Estimates for ideal, clean interfaces

a MnIr(101)/CdTe(100) junction was studied in ML-estimated r2SCAN+rVV10 (remark: this method failed a lab check: work of separation), where its work of separation W_sep equals 1.59 J m⁻².

a Hf5Ge3(0001)/CuInO2(01-12) junction was studied in ML-estimated r2SCAN+rVV10 (remark: this method failed a lab check: work of separation), where its work of separation W_sep equals 2.75 J m⁻².

Within ML-estimated r2SCAN+rVV10, a Ho(0001)/α-W(110) junction is found to have a work of separation W_sep of 3.67 J m⁻².

Within ML-estimated r2SCAN+rVV10, a Mo(100)/KAlF4(001) junction (remark: this method failed a lab check: work of separation) is found to have a work of separation W_sep of 0.15 J m⁻².

Pmmn Cu3Sn(001) on P42/mnm MnO2(100) was studied in ML-estimated r2SCAN+rVV10 (remark: this method failed a lab check: work of separation), where its work of separation W_sep equals 1.46 J m⁻².

R3m Sb2TeSe2(0001) on R-3m NiBr2(0001) was studied in ML-estimated r2SCAN+rVV10, where its work of separation W_sep equals 0.24 J m⁻².

a Tm(0001)/LiPd(10-11) junction was studied in ML-estimated r2SCAN+rVV10, where its work of separation W_sep equals 2.61 J m⁻².

a Sc2C(01-11)/TiIr3(100) junction was studied in ML-estimated r2SCAN+rVV10, where its work of separation W_sep equals 4.23 J m⁻².